A fitted model's guesses for real and hypothetical materials (not calculations).

HfZrIn2Cu2Te6 in Pnma by ML-r²SCAN+rVV10 → worst-axis resistivity scaling figure of merit ρ0 × λ 754 ×10⁻¹⁶ Ω m²
LaHIBr in R3m by ML-r²SCAN + SOC → spin-splitting energy ΔE (VB) 61.7 meV
ThVO4 in P2/c, (010) surface by ML-r²SCAN+U → predicted band gap at the surface 1.0 eV
CdSiN2 in Pna21 by ML-r²SCAN → average volume per atom 12 Å3/atom
Ra2SrWO6 in R-3 by ML-r²SCAN → conduction-band polaron mass 1.7 m_e
Ba2IrO4 in Pbca by ML-r²SCAN shifted to the HSE06 gap → refractive-index anisotropy at 589 nm 0.9
YPdCuAl in R3m by ML-r²SCAN → density of states at the Fermi level 0.54 per eV per atom
WTl2F8 in P-4 by ML-r²SCAN shifted to the HSE06 gap → refractive-index anisotropy at 589 nm 0.021
Mn9Ge2Mo9C3 in C2 by ML-r²SCAN → largest gap in the phonon spectrum 195 1/cm
ScPd8As2 in C2/m by ML-r²SCAN → reflectivity at 650 nm 56 %
Ca2Pd6B in C2/m by ML-r²SCAN → reflectivity at 450 nm 49 %
In3Cu9Ag2 in Immm by ML-r²SCAN → solar energy absorption of an opaque layer 22 %
Ba3Ca3Zr4Pt2O18 in C2 by ML-r²SCAN → F_vib including zero-point energy at 298 K 27 meV per atom
Sc2CuN in Cmcm by ML-r²SCAN+rVV10 → interband part of Im ε(ω) at a photon energy of 5 eV 7.0
Ba3TiO5 in P21, at 300 K by ML-r²SCAN → lattice thermal conductivity 1.0 W m-1 K-1
Ni2GeO3 in Cc, T = 300 K by ML-r²SCAN → Λ_median of heat-carrying phonons 22 nm